Machine-learning estimates, not calculations

According to estimated r²SCAN+rVV10, TiIr3(111) (Pm-3m) covered by Ti5Al2C3(0001) (R-3m) has a W_sep of 5.47 J m-2.
At the estimated r²SCAN+rVV10 level, Cmce Ga(111) on Pm-3m RuAl(111) shows a W_sep of 4.78 J m-2.